# Learned estimates of DFT results for real and hypothetical materials (not simulated directly)

| Crystal | Symmetry | Case | Functional | Remark | Result |
|---|---|---|---|---|---|
| Pd (100)/1L BiOBr | - | - | ML-r2SCAN+rVV10 with HSE06 band edges | this method failed a lab check | electron barrier -0.23 eV |
| K2Mg3Te4 | Pm | - | ML-DFT (r2SCAN) | - | electronic permittivity by r2SCAN 4.55 |
| KV20HO8 | P1 | - | ML-r2SCAN+rVV10 | - | shear modulus 64 GPa |
| Sc5Ge2S3 | No. 65 | - | ML-r2SCAN, quasi-harmonic to first order | - | mean linear thermal expansion at 300 K by r2SCAN 11.4 10⁻⁶/K |
| magnesium strontium titanium oxide Mg2SrTi2O7 | No. 139 | - | ML-DFT (r2SCAN) | - | predicted band gap 2.30 eV |
| Y2GeS4 | No. 227 | neutral S vacancy, S-rich | ML-r2SCAN+rVV10 | - | formation energy 3.83 eV |
| NaTaO3 (120) with a Na (110) overlayer | - | - | ML-r2SCAN+rVV10 | this method failed a lab check | work of separation 0.69 J/m² |
| Sr3Te2O9 | No. 194 | - | ML-hybrid DFT (HSE06) | - | electronic permittivity 3.24 |
| AuP2F12 | No. 2 | - | ML-r2SCAN+rVV10 and HSE06 | - | static dielectric constant 4.08 |
| platinum palladium phosphide Pt4PdP6 | No. 187 | - | ML-DFT (r2SCAN) | - | resistivity at 300 K 32.4 μΩ cm |
| YTaO4 (010) with a Ru (0001) overlayer | - | - | ML-r2SCAN+rVV10 with HSE06 band edges | - | electron barrier 1.28 eV |
| Sb2MoW2Se5S4 | No. 5 | - | ML-r2SCAN+rVV10 | - | electron effective mass 0.59 m_e |
| AlZnPO | No. 160 | - | ML-DFT (r2SCAN) | - | electronic permittivity by r2SCAN 5.79 |
| crystalline NbC on a-SiO2 | - | - | ML-DFT (r2SCAN) | a learned potential made the glass; this method failed a lab check | effective work function 4.05 eV |
| monolayer InSe on Zn(0001) | - | - | ML-r2SCAN+rVV10 | - | unrelaxed work of separation 0.35 J/m² |
| Sr2ZnSeO6 | Fdd2 | - | ML-r2SCAN, without spin-orbit coupling, over all directions | - | electron effective mass 0.40 m_e |
| tin aluminum indium telluride Sn2AlInTe4 | No. 92 | temperature: 300 | ML-r2SCAN+rVV10 | - | mean lattice thermal conductivity with one isotope of each element at 300 K by the Boltzmann equation in r2SCAN 0.64 W/(m K) |
| calcium zinc fluoride Ca2Zn7F18 | No. 2 | - | ML-DFT (r2SCAN) | - | bulk modulus 87 GPa |
| YSb–Si (001) interface, with H segregation | - | - | ML-DFT (r2SCAN) | - | interface energy 0.95 J/m² |
| crystalline ScW on amorphous Al2O3 with 4.5 O/nm² between them | - | - | ML-DFT (r2SCAN) | a learned potential made the glass | unrelaxed work of separation 3.35 J/m² |
| Fe2AlB2 | Cmmm | - | ML-DFT (r2SCAN) | - | mean linear thermal expansion at 300 K 7.6 ppm/K |
| β-(InxGa1−x)2O3 (x = 0.125)/β-AlGaO3 heterojunction, coherently strained to (−201)-oriented β-Al0.5Ga1.5O3 | - | - | an ML model of a dielectric-dependent hybrid + spin-orbit coupling | this method failed a lab check | electron barrier from the first layer into the second 0.94 eV |
| InxAl1−xAs (x = 0.3125)/In0.4375Al0.1875Ga0.375As0.375P0.625 heterojunction, coherently strained to (001)-oriented In0.0625Al0.9375As | - | - | ML-HSE06 + spin-orbit coupling | this method failed a lab check | electron barrier from the first layer into the second -0.17 eV |
| V-Fe-Ru compound V5Fe4Ru | No. 123 | - | ML-DFT (r2SCAN) | - | resistivity at 300 K 25.8 μΩ cm |
| Ti-terminated CaTiO3 (010) with a Re (0001) overlayer | - | - | ML-r2SCAN+rVV10 with HSE06 band edges | - | electron barrier 0.46 eV |
| LaScO3/LaxY1−xLuO3 (x = 0.5) heterojunction, coherently strained to (001)-oriented SrZr0.25Sn0.75O3 | - | - | an ML model of a dielectric-dependent hybrid + spin-orbit coupling | this method failed a lab check | electron barrier from the first layer into the second 0.78 eV |
| amorphous tungsten boron oxynitride (B/(W+B) = 0.21, N/(N+O) = 0.15) | - | - | ML-r2SCAN+rVV10 | a learned potential made the glass | Young's modulus 54 GPa |
| TaS2 | P63mc | (11-20) surface | ML-DFT (r2SCAN) | - | work function 5.38 eV |
| Ge/InxAl1−xP (x = 0.0625) heterojunction, coherently strained to (110)-oriented GaAs0.25P0.75 | - | - | ML-HSE06 + spin-orbit coupling | this method failed a lab check | hole barrier from the first layer into the second 1.87 eV |
| magnesium germanide MgGe | No. 51 | (001)-oriented surface | ML-DFT (r2SCAN) | - | work function 3.79 eV |
| SrNi2TeO6 | No. 121 | - | ML-hybrid DFT (HSE06) | - | electronic permittivity 3.92 |
| Bi4As3Se | Imma | - | ML-DFT (r2SCAN) | - | resistivity at 300 K 47 μΩ cm |